Machine-learning estimates, not calculations

Q: What does surrogate r²SCAN+rVV10 give for cubic hafnium carbide (100) grown on cubic lanthanum (111)?
A: The work of separation is 2.25 J/m².

Q: What does surrogate r²SCAN+rVV10 give for Ni(111) on SiO2(111) (α-cristobalite structure) (remark: this method failed a lab check: a work of adhesion's change between two substrates)?
A: The work of separation is 0.97 J/m².

Task: estimate the surrogate r²SCAN+rVV10 result for trigonal platinum disulfide (0001) grown on cubic gallium nitride (111)A.
Answer: work of separation 1.53 J/m²

Task: estimate the surrogate r²SCAN+rVV10 result for P6/mmm LaCu2(10-10) on P63/m Si3N4(10-10) (remark: this method failed a lab check: work of separation).
Answer: work of separation 2.79 J/m²

Q: What does surrogate r²SCAN+rVV10 give for orthorhombic YGe (111) grown on cubic lanthanum bismuthide (100)?
A: The work of separation is 1.27 J/m².

Task: estimate the surrogate r²SCAN+rVV10 result for cubic hafnium nitride (100) grown on cubic cadmium telluride (100) (remark: this method failed a lab check: work of separation).
Answer: work of separation 1.05 J/m²

Task: estimate the surrogate r²SCAN+rVV10 result for monoclinic cobalt monogermanide (110) grown on tetragonal tantalum dioxide (110).
Answer: work of separation 1.73 J/m²

Task: estimate the surrogate r²SCAN+rVV10 result for cubic lanthanum bismuthide (100) grown on monoclinic lanthanum niobate (110) (remark: this method failed a lab check: work of separation).
Answer: work of separation 0.8 J/m²

Q: What does surrogate r²SCAN+rVV10 give for R-3m PdCoO2(01-12) on P63/mmc Ho(0001)?
A: The work of separation is 4.28 J/m².

Q: What does surrogate r²SCAN+rVV10 give for P63mc PbI2(0001) [4H polytype] on Fm-3m NaCl(100)?
A: The work of separation is 0.17 J/m².

Task: estimate the surrogate r²SCAN+rVV10 result for Im-3m V(110) on P41212 SiO2(001) (remark: this method failed a lab check: work of separation).
Answer: work of separation 2.9 J/m²

Task: estimate the surrogate r²SCAN+rVV10 result for cubic aluminum (111) grown on tetragonal Cu₂HgSiTe₄ (110) (remark: this method failed a lab check: work of separation).
Answer: work of separation 0.82 J/m²